# Values estimated by a neural network for possibly hypothetical materials

| Crystal | Symmetry | Method | Remark | Result |
|---|---|---|---|---|
| CrB/c-BN(110) | - | ML-r2SCAN | - | interface energy per unit area 4.8 J m⁻² |
| Fe8RaBa3As8 | R3m | ML-r2SCAN | - | estimated band gap Eg 0.0 eV |
| I4/mmm ZrAl3(101) on P42/mnm ZnF2(100) | - | ML-r2SCAN+rVV10 with HSE06 band edges | this method failed a lab check | n-SBH 1.1 eV |
| WCaSr2O6 | P21 | ML-r2SCAN | - | B0 124 GPa |